A fitted model's guesses for known or invented materials.

| compound | symmetry | system | functional | remark | result |
|---|---|---|---|---|---|
| amorphous B0.6Mg0.4O0.95N0.24 on GaN | - | - | ML-r2SCAN with hybrid band edges | a learned potential made the glass; this method failed a lab check | ΔE_c (B0.6Mg0.4O0.95N0.24 relative to GaN) 3.20 eV |
| Sb8Se9O3 | P-1 | (121) surface, from the bulk band edges | ML-HSE06 hybrid DFT | - | ionization potential 5.66 eV |
| monoclinic ZrTiTe3 | P21/m | (210) surface plane | ML-r2SCAN meta-GGA | - | E_ad of O using r²SCAN -1.24 eV |
| TiO(SeO4) | P212121 | - | ML-HSE06 hybrid DFT | - | formation energy per atom -1.67 eV/atom |
| RhAlF6 | C2/m | - | ML-r2SCAN+U+rVV10 | - | hole effective mass 8.7 m_0 |
| orthorhombic PrSi3GeOs2Rh2 | Fddd | - | ML-r2SCAN meta-GGA | - | plasma energy 3.09 eV |
| trigonal SnSbPSe3O3 | P-3 | - | ML-r2SCAN meta-GGA | without LO-TO splitting | ω_max(Γ) 1015 1/cm |
| CrB-type VB(111)/Ru(0001) interface | - | - | ML-r2SCAN+rVV10 | this method failed a lab check | ideal work of separation 5.41 J m⁻² |
| orthorhombic strontium pyrotantalate | Cmcm | sodium interstitial (Na_i) | an ML model of the study of a defect (r2SCAN, against HSE06's band edges) | further charges may be stable | energy of formation of the defect with the Fermi energy at the gap centre, in the growth limit that favours it -0.93 eV |
| interface between Os3Sr and Al2O3, with 7 interfacial O atoms per nm² | - | - | ML-r2SCAN meta-GGA | a learned potential made the glass; this method failed a lab check | effective workfunction Φ_eff 3.59 eV |
| rhombohedral Y5Cd2Ni2Bi5N12F4 | R-3m | - | ML-r2SCAN+rVV10 | - | estimated bandgap 0.00 eV |
| Sb3N5 | Imm2 | (100) surface | ML-r2SCAN meta-GGA | - | ionization potential 5.33 eV |
| BaZnO2/GaN interface | - | - | ML-r2SCAN with hybrid band edges | a learned potential made the glass; this method failed a lab check | ΔE_c (BaZnO2 relative to GaN) 0.61 eV |
| rhombohedral Nb6Pt7 | R-3m | (20-25) surface plane | ML-r2SCAN meta-GGA | - | work function φ 4.40 eV |
| Fm-3m Au(100) on F-43m AgI(100) | - | - | ML-r2SCAN+rVV10 with HSE06 band edges | this method failed a lab check | Φ_Bn 1.35 eV |
| Hf(0001) (P63/mmc) on top of BiSe2(10-1) (C2/m) | - | - | ML-r2SCAN+rVV10 | this method failed a lab check | ideal work of separation 3.36 J m⁻² |